Compound	Symmetry	Case	Method	Result
InNiGa2	P-3m1	(110) surface	ML-RPBE	DFT (RPBE) adsorption energy for S* -0.71 eV
TbPtP (11-22) surface	P-6m2, No. 187	-	ML-RPBE	DFT (RPBE) adsorption energy for H* -0.55 eV
Hf4BMg2 (0 2 1) surface	Cmcm, No. 63	-	ML-r2SCAN meta-GGA	DFT-r2SCAN CO adsorption energy -3.39 eV
MoAu5Bi6Ge6 (10-11) surface	P-3, No. 147	-	an ML model of the study of adsorption in HSE06 (starting from r2SCAN's structures)	ΔE_ads(COOH) at the HSE06 level -0.74 eV
RbHf2Zr2N5 (1 1 1) surface	P-42m, No. 111	-	ML-RPBE	DFT (RPBE) adsorption energy for O* -1.49 eV
LaCuPO (0 0 1) surface	P4/nmm, No. 129	-	an ML model of the study of adsorption in HSE06+D4 (starting from r2SCAN's structures)	energy of adsorption of H2O from the D4-corrected HSE06 hybrid functional -0.88 eV
MoRu6Ga5	Cmmm	(010) surface	ML-RPBE	DFT (RPBE) adsorption energy for S* -1.27 eV
In5Pd3Au2	P63/mmc	(11-20) surface	ML-RPBE	DFT (RPBE) adsorption energy for C* 4.22 eV
PbTi2O6 (3 0 1) surface	C2/m, No. 12	-	an ML model of the study of adsorption in HSE06 (starting from r2SCAN's structures)	ΔE_ads(OH) at the HSE06 level 1.31 eV
Hf5Al3SiGe	P31m	(2-1-11) surface	ML-r2SCAN meta-GGA	F adsorption energy (r2SCAN) -2.61 eV
Co2Pd9 (1 1 1) surface	P21/c, No. 14	-	ML-RPBE	DFT (RPBE) adsorption energy for H* -0.36 eV
tricobalt tetrasulfide (1 1 0) surface	Fd-3m, No. 227	-	ML-RPBE	DFT (RPBE) adsorption energy for C* 3.43 eV
SiAg3Ga4 (0001) surface	P63mc, No. 186	-	an ML model of the study of adsorption in HSE06 (starting from r2SCAN's structures)	ΔE_ads(NH3) at the HSE06 level -0.57 eV
chalcopyrite BeSnP2 (1 1 0) surface	-	-	ML-RPBE	DFT (RPBE) adsorption energy for O* -0.03 eV
CaMgInSiSb (11-20) surface	P3m1, No. 156	-	ML-r2SCAN meta-GGA	O adsorption energy (r2SCAN) -1.30 eV
RhPdAs	Pnma	(210) surface	ML-RPBE	CO adsorption energy (RPBE) -1.56 eV